Machine-learning estimates, not calculations

estimated r2SCAN run on BAs [F-43m], vacancy-mediated Y_B (V_B partner) in the -1 charge state, zinc-blende finished: diffusion barrier = 3.97 eV
ML-estimated HSE06 run on polar orthorhombic HfO2, complex of substitutional S on the O site and an interstitial H atom at nearest-neighbour separation finished: binding energy (positive if they attract) (between neutral defects) = 0.26 eV
estimated HSE06 run on quartz-type GeO2, Y_Ge-Cr_i complex (remark: shallow levels aren't counted) finished: 0/-1 level, VBM-referenced = 4.85 eV
estimated HSE06 run on Ga2O3, Ni_i [0], β-phase finished: migration barrier = 0.36 eV
surrogate HSE06 run on cubic BN, Ta occupying one B site adjacent to a single Cl atom replacing N (remark: shallow levels aren't counted) finished: 0/-1 ionization level above the VBM = 5.38 eV
ML-estimated HSE06 run on wurtzite GaN [P63mc], Mg_Ga-O_i complex finished: reaction energy gain for Mg_Ga(-1) + O_i(-2) → Mg_Ga–O_i(-3) = -0.62 eV
surrogate HSE06 run on 3C-SiC, one N atom in place of a host Si atom immediately neighbouring Fe at a site normally held by Si finished: binding energy (positive if they attract) (Fe_Si(0) + N_Si(0) → Fe_Si–N_Si(0)) = 0.42 eV
ML-estimated HSE06 run on C, Cu interstitial in the -1 charge state, diamond-cubic finished: migration enthalpy = 1.75 eV
surrogate HSE06 run on hafnon, HfSiO4, nearest-neighbour pair of one Te atom in place of a host O atom and the F_i defect finished: energy lowering upon pairing, Te_O(+2) + F_i(+1) → Te_O–F_i(+3) = 3.08 eV
estimated HSE06 run on Al2O3 [R-3c], Pd migration by the interstitial mechanism, corundum, charge +1 finished: migration barrier = 2.02 eV
ML-estimated r2SCAN run on Y3Al5O12, Ga interstitial in charge state +1, garnet finished: migration barrier = 0.73 eV
ML-predicted r2SCAN run on AlN [P63mc], Sr_Al + V_Al complex in charge state -4, wurtzite finished: migration barrier = 2.93 eV